This document contains no calculations or measurements, only machine-learned estimates of what each named method would give. Some random noise has been added.

Using ML-predicted HSE06, we find that the interstitial detachment energy (cost of moving the added interstitial far from the cluster, all species neutral) for the Na_i defect held at a vacancy with one In on neighbouring lattice sites in Si (Fd-3m) is 2.3 eV.
The ML-predicted HSE06 value of the binding energy (neutral pair relative to its separate neutral parts, positive if bound) for the Ba-on-Ge substitution adjacent to Na at an interstitial site in SiGe (F-43m) is about 1.6 eV.
If you need the complex binding energy (sum of the two neutral formation energies minus that of the neutral pair) for a defect pair in SiGe (F-43m) with the W interstitial next to one Ni atom in an interstitial position, ML-predicted HSE06 gives 0.9 eV.
[ML-predicted HSE06] The pair binding energy (energy of the isolated neutral defects minus that of the neutral pair) for the nearest-neighbour pair of As on a host lattice site and the S interstitial in Ge (Fd-3m) is about 1.0 eV.
